Values estimated by a neural network for possibly hypothetical materials

LaPt2 on InAlAs2(001); ML-r²SCAN with HSE06 band edges (remark: this method failed a lab check); Schottky barrier height for electrons 0.28 eV
PdBi2 on 3C-SiC(001); ML-r²SCAN with HSE06 band edges (remark: this method failed a lab check); Schottky barrier height for electrons 0.65 eV
VSi2 on 6H-SiC(0001); ML-r²SCAN with HSE06 band edges (remark: this method failed a lab check); Schottky barrier height for electrons 1.21 eV
MgAu on 4H-SiC(0001); ML-r²SCAN with HSE06 band edges (remark: this method failed a lab check); Schottky barrier height for electrons 1.45 eV